Estimated by a model fitted to DFT

Crystal	Method	Remark	Separation work [J/m²]
Cmc21 BaMgF4(010) on Fm-3m CsF(100)	ML-r2SCAN+rVV10	-	0.47
α-Tl(0001)/hexagonal MoC(10-10) interface	ML-r2SCAN+rVV10	-	1.58
monoclinic Ni3Sn4(100)/orthorhombic Pd7Se4(110) interface	ML-r2SCAN+rVV10	-	2.91
bcc Cs(100)/tetragonal GeO2(100) interface	ML-r2SCAN+rVV10	this method failed a lab check: work of separation	1.08
P-6m2 NbN(10-12) on I41/amd Mo2N(100)	ML-r2SCAN+rVV10	-	4.05
Pnma CaZrO3(100) on C2/m Y2Si2O7(110)	ML-r2SCAN+rVV10	-	1.43
cubic ScAl3(111)/tetragonal Pt2Si(112) interface	ML-r2SCAN+rVV10	-	3.06
orthorhombic ThSe2(101)/cubic Cs2TeCl6(110) interface	ML-r2SCAN+rVV10	-	0.25